Nb5Mn3 (space group Im-3m); ML-r2SCAN; ωp 5.4 eV
monoclinic LaSn6As2Te3 (space group C2/m); ML-r2SCAN+rVV10; ωp 3.7 eV
trigonal VPtPdIr6 (space group P312); ML-r2SCAN; ωp 5.0 eV
Ta5AlGe2 (space group I4/mcm); ML-r2SCAN; ωp 2.9 eV
tetragonal Mg4RuY5 (space group P4/mmm); ML-r2SCAN; ωp 3.2 eV
BaAg35 (space group P-6m2); ML-r2SCAN; ωp 5.8 eV
Y5SbSe4 (space group Immm); ML-r2SCAN; intraband plasma energy at the r2SCAN level 5.1 eV
FeRhIrAl (space group F-43m); ML-r2SCAN; ωp 4.6 eV
Mg12Ni16Sn8B3 (space group Cc); ML-r2SCAN; ωp 2.9 eV
La3In (space group Pnma); ML-r2SCAN, from the Fermi surface; average plasma frequency 1.8 eV
Y4Rh3Ag (space group P4/mmm); ML-r2SCAN; ωp 4.7 eV
tetragonal InMg4Se5 (space group P4/mmm); ML-r2SCAN; ωp 2.9 eV
Y8Sn3BiTe4 (space group R-3m); ML-r2SCAN+rVV10; ωp 2.9 eV
rhombohedral Ga17La2 (space group R-3m); ML-r2SCAN; intraband plasma energy at the r2SCAN level 5.1 eV
ScRhRu2 (space group P4/mmm); ML-r2SCAN; ωp 6.4 eV
triclinic Sc4Hf15N20 (space group P1); ML-r2SCAN; ωp 5.0 eV
tetragonal Ru5Ga8Al5ZrHf (space group I4mm); ML-r2SCAN; ωp 2.3 eV
monoclinic Ga4Ag2Ba3 (space group C2/m); ML-r2SCAN; ωp 2.8 eV
trigonal AlCr2 (space group P-3m1); ML-r2SCAN; ωp 1.7 eV
tetragonal GaCu4Pd5 (space group P4/mmm); ML-r2SCAN; ωp 5.4 eV
orthorhombic BiAu6Mg5 (space group Cmmm); ML-r2SCAN; ωp 5.7 eV
trigonal AlMg13Sr2Ba2 (space group P3); ML-r2SCAN; ωp 2.7 eV
Ti3Ni4Al2 (space group P312); ML-r2SCAN; ωp 2.1 eV
BaPdAg2 (space group Cmcm); ML-r2SCAN; ωp 3.7 eV
TiTaCo3Ga (space group P3m1); ML-r2SCAN; ωp 2.2 eV
rhombohedral AuPtTe6 (space group R-3); ML-r2SCAN+rVV10; ωp 5.0 eV
hexagonal Co6MgGe6 (space group P6/mmm); ML-r2SCAN; ωp 3.3 eV
cubic In2Hf6N (space group Fm-3m); ML-r2SCAN; ωp 2.4 eV
Pd3Ag8 (space group C2/m); ML-r2SCAN; ωp 6.6 eV
Lu3Pd2 (space group I4/mmm); ML-r2SCAN+rVV10, from the Fermi surface; average plasma frequency 4.7 eV
monoclinic Zn2Ni4La3 (space group C2/m); ML-r2SCAN; ωp 3.2 eV
monoclinic Fe5MoRu6 (space group Pm); ML-r2SCAN; ωp 2.6 eV